# Estimates from a network trained on simulations for known or invented materials (not first-principles results)

[ML-r²SCAN] CaZn2F6 (C2/c): hole mass = 5 m_e
[ML-r²SCAN] Bi2Ge3O9 (P63/m): hole mass = 1.7 m_e
[ML-r²SCAN+rVV10] MgTl6PbF10 (P2_1/m): hole mass = 2.1 m_e
[ML-r²SCAN] Zn3La4O9 (P42/m): hole mass = 2.4 m_e
[ML-r²SCAN+U] RbCr3O8 (C2/m): hole mass = 13 m_e
[ML-r²SCAN] Al(SeH)2Cl (P2_1/m): hole mass = 1.1 m_e
[ML-r²SCAN] KAsBrF3 (P-1): hole mass = 7 m_e
[ML-r²SCAN+rVV10] NaCrP2S6 (P2_1/c): hole mass = 4 m_e
[ML-r²SCAN+rVV10] C6Li6N2O3 (P-1): hole mass = 6 m_e
[ML-r²SCAN] GeSi9C10 (Pmm2): hole mass = 0.7 m_e
[ML-r²SCAN+U+rVV10] Al2VBr8 (C2/c): hole mass = 26 m_e
[ML-r²SCAN+U] TlCrF6 (R-3): hole mass = 10 m_e
[ML-r²SCAN+U] Li4Cr3VO8 (P2/m): hole mass = 7 m_e
[ML-r²SCAN+rVV10] C10H11N3Te (Cc): hole mass = 6 m_e
[ML-r²SCAN+rVV10, averaged at 300 K] C5H8N2O3 (P2_1): mean hole mass = 7 mₑ
[ML-r²SCAN+rVV10] Rb2BaSnTe4 (C2/c): hole mass = 1.2 m_e
[ML-HSE06 with spin-orbit coupling where it matters, averaged at 300 K, over all directions] Ag2AlBTe4 (I-4): mean hole mass in HSE06 = 0.4 mₑ
[ML-r²SCAN+rVV10] RbNa2BiCl6 (R3): hole mass = 13 m_e
[ML-r²SCAN+U] MnO(CrO4) (C2/c): hole mass = 3 m_e
[ML-r²SCAN+rVV10] C18H20CoN4O6 (P-1): hole mass = 22 m_e
[ML-r²SCAN] Pr2Zn2O5 (Pnma): hole mass = 0.9 m_e
[ML-r²SCAN+rVV10] C4H4N6S4Zn (P212121): hole mass = 9 m_e
[ML-r²SCAN+rVV10] Mg4FeS5 (R-3m): hole mass = 6 m_e
[ML-r²SCAN+U] YMnO2Br (C2/m): hole mass = 8 m_e